Task: estimate the ML-r²SCAN result for LiIr3Si6N12 (space group P63/mcm).
Answer: K0 180 GPa

Task: estimate the ML-r2SCAN with hybrid band edges result for GaN with an a-La2Ba2O5 overlayer (remark: a learned potential made the glass; this method failed a lab check).
Answer: conduction band offset (La2Ba2O5 relative to GaN) 1.20 eV

Task: estimate the ML-r²SCAN result for Al24Dy4Ga12Ni3Sc8 (space group Im-3m).
Answer: unscreened plasma frequency 2.51 eV

Q: What does ML-r²SCAN give for a dilute Cu dopant in body-centered cubic Ta?
A: The dissolution energy from the elemental solute is 0.69 eV.

Task: estimate the ML-DD-r2SCANH with spin-orbit coupling result for NaCuPS4 (space group P-1).
Answer: estimated bandgap energy 2.06 eV

Q: What does ML-HSE give for the N self-interstitial (N_i) in MgN2Si (space group Pna2_1) (remark: further charges may be stable)?
A: The E(0/+) - E_VBM is 1.54 eV.

Task: estimate the ML-r²SCAN result for PdAu3Ag4 intermetallic (space group Pmm2).
Answer: estimated bandgap energy 0.00 eV

Task: estimate the ML-r2SCAN with hybrid band edges result for InAs with an a-BeO overlayer (remark: a learned potential made the glass; this method failed a lab check).
Answer: conduction band offset (BeO relative to InAs) 4.78 eV

Task: estimate the ML-r²SCAN result for luzonite-type As4Ga3In(211) surface.
Answer: surface energy γ 0.83 J/m2

Task: estimate the ML-GGA-PBEsol result for the (100) surface of Pr2Mg5Cr4Ni4B2C2 (space group I-4m2).
Answer: surface energy γ 1.61 J/m2

Task: estimate the ML-r2SCAN+rVV10 result for cubic LaPd3(110) grown on cubic CsPbF3(100) (remark: this method failed a lab check).
Answer: work of separation 1.14 J/m2

Q: What does ML-r²SCAN give for 87SiO2·13TiO2 glass (remark: a learned potential made the glass)?
A: The estimated gap with tail states is 4.00 eV.